Predictions of a model fitted to DFT for materials that may not exist (not calculations)

| Formula | Space group | Functional | DOS effective mass md* of the conduction band [mₑ] |
|---|---|---|---|
| Sn2GeRuS4 | P1 | ML-DFT-r2SCAN | 1.04 |
| KRb6MgAg4Bi4 | Pm | ML-r²SCAN+rVV10 | 0.30 |
| C8H6BrN3S | P21/c | ML-r²SCAN+rVV10 | 6.6 |
| K2Sb2OF10 | P2/c | ML-DFT-r2SCAN | 0.84 |